Approximate values from a learned model for known or invented materials (not simulated directly):

monolayer SnS₂/PdTe₂ interface by ML-r²SCAN+rVV10 with HSE06 band edges (remark: this method failed a lab check) => n-type barrier height 0.26 eV
monolayer GaS/Mo (110) interface by ML-r²SCAN+rVV10 with HSE06 band edges (remark: this method failed a lab check) => n-type barrier height 0.82 eV
monolayer MoSi₂N₄/Rh (100) interface by ML-r²SCAN+rVV10 with HSE06 band edges (remark: this method failed a lab check) => n-type barrier height 0.40 eV
monolayer HfS₂/VN (100) interface by ML-r²SCAN+rVV10 with HSE06 band edges (remark: this method failed a lab check) => n-type barrier height 0.26 eV
monolayer GeS/IrO₂ (110) interface by ML-r²SCAN+rVV10 with HSE06 band edges (remark: this method failed a lab check) => n-type barrier height 1.40 eV
monolayer GaS/As (0001) interface by ML-r²SCAN+rVV10 with HSE06 band edges (remark: this method failed a lab check) => n-type barrier height 0.76 eV
monolayer PtTe₂/NbC (100) interface by ML-r²SCAN+rVV10 with HSE06 band edges (remark: this method failed a lab check) => n-type barrier height 0.50 eV
monolayer WSe₂/TiS₂ interface by ML-r²SCAN+rVV10 with HSE06 band edges (remark: this method failed a lab check) => n-type barrier height 1.91 eV